Machine-learning estimates, not calculations

1. 4H-SiC, C-site Sn paired with Si-site Be: ML-estimated HSE (remark: shallow levels aren't counted) charge-state transition level (+/0) referenced to the VBM 0.61 eV
2. m-HfO2, Hf vacancy paired with Hf-site Fe: ML-estimated HSE pair binding energy (neutral defects, positive if bound) 0.49 eV